Approximate values: calculated results with some random noise added.

The approximate r2SCAN (VASP, relaxed, k points: 4) data give the segregation energy E_seg from the bulk for substitutional As on Si site 11 (5 Ti and 2 Si neighbors) in the film of the amorphous Ti0.50Si0.50/Si contact (sample 6) as about 0.00 eV.
Approximate HSE06 complex binding energy (isolated defects minus complex) for neutral defects for a Cl–Ta defect pair (ClSe–TaW) in 2H-WSe2: about 1.52 eV.
Next is a film of largely disordered Au3Lu on HfO2, interfacial oxygen 4.5 nm⁻² (remark: a learned potential made the glass), where approximate r2SCAN puts the rigid work of separation at 4.50 J/m^2.
This section concerns a La–Mg defect pair (LaHf–MgHf) in monoclinic HfO2 (remark: the host may rearrange around La_Hf–Mg_Hf(+2); the host may rearrange around La_Hf–Mg_Hf(0)), whose charge-state transition level (+2/0) under the CBM in approximate HSE06 is about 4.91 eV.
With exchange and correlation described by approximate r2SCAN+rVV10 with HSE06 band edges, the valence band offset ΔEv (positive if lower in NiWO4) for rhombohedral TeO3 (10-11)/monoclinic NiWO4 (010) is -1.36 eV.
For a substitutional In impurity (Ge or Si site) at the Ge-on-Si(001) interface (1.69 × 10¹⁴ atoms per square centimeter), we find the approximate HSE06 site energy w.r.t. the main interface site (substitutional, bulk-like Ge) to be 0.0 eV.
Estimated complex binding energy (isolated defects minus complex) for neutral defects for Al on Si's site next to B on Si's site in Si2N2O (Cmc21) (approximate HSE06): 0.3 eV.
Result for Pd interstitial migration in Ga2O3 (C2/m, β-phase, q = +2), approximate r2SCAN level, upper bound for the barrier height of long-range 3-D migration: 2.24 eV.
